Estimated by a model fitted to DFT

estimated HSE06 hybrid DFT gives Si migration by the interstitial mechanism in GaSb in F-43m (zinc-blende, charge 0) a migration barrier of 0.68 eV. surrogate HSE06 hybrid DFT gives P on O's site next to interstitial Ni in HfO2 in Pca21 (remark: shallow levels aren't counted) an E$_{CBM}$ - E(5+/3+) of 4.13 eV. ML-predicted HSE06 hybrid DFT predicts that vanadium in an interstitial position adjacent to copper in an interstitial position in diamond cubic elemental silicon has an E$_{bind}$ ((Cu$_{\mathrm{i}}$-vanadium$_{\mathrm{i}}$)$^{••}$ from Cu$_{\mathrm{i}}^{•}$ + vanadium$_{\mathrm{i}}^{•}$, positive means attraction) of 0.09 eV. ML-predicted HSE06 hybrid DFT gives Se on Si's site next to Ti on C's site in 4H-SiC in P63mc an E$_{bind}$ ((Se$_{\mathrm{Si}}$-Ti$_{\mathrm{C}}$)$^{•}$ from Se$_{\mathrm{Si}}^{•}$ + Ti$_{\mathrm{C}}^{×}$, positive means attraction) of 1.38 eV. estimated HSE06 hybrid DFT gives manganese on the aluminum site adjacent to carbon on the oxygen site (Mn$_{\mathrm{Al}}$–C$_{\mathrm{O}}$) in α-aluminium oxide (remark: shallow levels aren't counted) an E(-/2-) - E$_{VBM}$ of 4.79 eV. ML-estimated HSE06 hybrid DFT gives indium on the zirconium site adjacent to germanium on the zirconium site (In$_{\mathrm{Zr}}$–Ge$_{\mathrm{Zr}}$) in m-zirconium oxide an E$_{bind}$ ((Ge$_{\mathrm{Zr}}$-In$_{\mathrm{Zr}}$)$^{•}$ from Ge$_{\mathrm{Zr}}^{•}$ + In$_{\mathrm{Zr}}^{×}$, positive means attraction) of 0.42 eV. surrogate HSE06 hybrid DFT predicts that Lu on Si's site next to S on O's site in alpha-quartz SiO2 in P3221 has an E$_{bind}$ ((Lu$_{\mathrm{Si}}$-S$_{\mathrm{O}}$)$^{••}$ from Lu$_{\mathrm{Si}}^{•}$ + S$_{\mathrm{O}}^{•}$, positive means attraction) of 3.52 eV. estimated HSE06 hybrid DFT predicts that manganese in an interstitial position adjacent to barium on the gallium site (Mn$_{\mathrm{i}}$–Ba$_{\mathrm{Ga}}$) in hexagonal gallium mononitride has an E$_{bind}$ (neutral defects, positive means attraction) of 2.25 eV. ML-predicted HSE06 hybrid DFT gives hydrogen hopping between interstitial positions in β-gallia in C2/m (q = -1) a migration barrier of 0.96 eV. estimated HSE06 hybrid DFT predicts that germanium on the zinc site adjacent to germanium on the zinc site (Ge$_{\mathrm{Zn}}$–Ge$_{\mathrm{Zn}}$) in InGaZnO$_{4}$ (indium gallium zinc oxide) in P2/m (chemically ordered alloy) has an E$_{bind}$ (neutral defects, positive means attraction) of -1.03 eV. surrogate HSE06 hybrid DFT predicts that manganese in an interstitial position adjacent to nitrogen on the oxygen site (Mn$_{\mathrm{i}}$–N$_{\mathrm{O}}$) in rutile titanium(IV) oxide in P4$_{2}$/mnm (remark: shallow levels aren't counted) has an E(8+/7+) - E$_{VBM}$ of 1.28 eV. ML-estimated HSE06 hybrid DFT predicts that the zinc vacancy adjacent to manganese on the zinc site (V$_{\mathrm{Zn}}$–Mn$_{\mathrm{Zn}}$) in wurtzite zinc monoxide has an E$_{bind}$ ((Mn$_{\mathrm{Zn}}$-V$_{\mathrm{Zn}}$)$^{•}$ from Mn$_{\mathrm{Zn}}^{•}$ + V$_{\mathrm{Zn}}^{×}$, positive means attraction) of 1.34 eV.